Estimates for ideal, clean interfaces

Formula; Method; Remark; Work of separation [J/m²]
TaN-terminated ε-TaN-structured TaN(0001) with a Mo(110) overlayer; ML-r2SCAN+rVV10; this method has passed no lab check, and failed one on pairs that react; 3.81
P-3m1 Ta2C(0001) on I4/mcm V5Si3(101); ML-r2SCAN+rVV10; -; 4.91
P63/mmc Be(10-11) on Fm-3m Co2FeAl(110); ML-r2SCAN+rVV10; -; 4.3
F-43m ZnSe(110) on Fm-3m SrS(100); ML-r2SCAN+rVV10; -; 0.34
Fm-3m NbN(100) on Fd-3m TiW(110) [bcc (110)]; ML-r2SCAN+rVV10; -; 3.32
Fm-3m Pt(100) on R-3m CaGa2As2(10-14); ML-r2SCAN+rVV10; this method failed a lab check: work of separation; 2.57
P63/mmc V2AlC(0001) on Im-3m Na(110); ML-r2SCAN+rVV10; -; 1.56
P63/mmc Ti2GaC(0001) on Pm-3m TbZn(110); ML-r2SCAN+rVV10; -; 3.28
Ibam SiSe2(100) on P-31m BaSb2O6(11-20); ML-r2SCAN+rVV10; -; 0.22
P-6m2 WC(10-11) on P63/mmc Co(0001); ML-r2SCAN+rVV10; -; 4.61
P63/mmc La(0001) on R-3m RbPrSe2(0001); ML-r2SCAN+rVV10; this method failed a lab check: work of separation; 0.4
P42/mnm RuO2(101) on Fm-3m Ca(111); ML-r2SCAN+rVV10; -; 3.8
Pt3Sn(111) on Ta2Si(101) (CuAl2 structure); ML-r2SCAN+rVV10; this method has passed no lab check, and failed one on pairs that react; 3.95
P-62m TaN(10-11) on Fm-3m HfO2(110); ML-r2SCAN+rVV10; this method failed a lab check: work of separation; 2.18
Fm-3m NiSi2(111) on P63/mmc BN(0001); ML-r2SCAN+rVV10; this method failed a lab check: work of separation; 0.32
K(110) on SrSnO3(001) (orthorhombic perovskite structure); ML-r2SCAN+rVV10; this method failed a lab check: a work of adhesion's change between two substrates; 1.4
Fm-3m YSe(100) on Cmcm Nb2B3(010); ML-r2SCAN+rVV10; -; 1.85
P6/mmm LaZn5(0001) on Fm-3m Co2MnSn(111); ML-r2SCAN+rVV10; -; 3.54
P-62m Pd2Ge(10-10) on P4/mcc NbTe4(100); ML-r2SCAN+rVV10; -; 1.43
P4/mbm V3B2(100) on Fm-3m TbAs(100); ML-r2SCAN+rVV10; -; 2.8
Pmmn Cu3Sn(021) on P6/mmm NdGa2(0001); ML-r2SCAN+rVV10; -; 2.42
P312 SrGeTeO6(0001) on R-3c Cr2O3(0001); ML-r2SCAN+rVV10; -; 1.11
Pnma Co2Si(001) on Pm-3m ScRh3(111); ML-r2SCAN+rVV10; -; 4.26
I4/mcm TlInSe2(100) on C2/c PrNbO4(22-1); ML-r2SCAN+rVV10; -; 0.64
Cmcm VB(010) on P213 CoSi(100); ML-r2SCAN+rVV10; -; 4.9
P63/mmc Os(10-11) on P63/mmc Co(0001); ML-r2SCAN+rVV10; -; 5.45
Fm-3m YSb(100) on Fm-3m VN(100); ML-r2SCAN+rVV10; -; 1.05
Cmcm MgTi2O5(110) on P-31m CaSb2O6(10-12); ML-r2SCAN+rVV10; -; 1.38
P63mc GaN(0001)A on Fm-3m ZrO2(111); ML-r2SCAN+rVV10; -; 2.51
SrHfO3(001) with a Ce(111) overlayer; ML-r2SCAN+rVV10; this method failed a lab check: a work of adhesion's change between two substrates; 1.75
R-3m Ti5Al2C3(0001) on P63/mmc Dy(0001); ML-r2SCAN+rVV10; -; 2.91
R-3 Mo3Te4(11-20) on P-4m2 AlGaAs2(100) [zincblende (110)]; ML-r2SCAN+rVV10; this method failed a lab check: work of separation; 0.6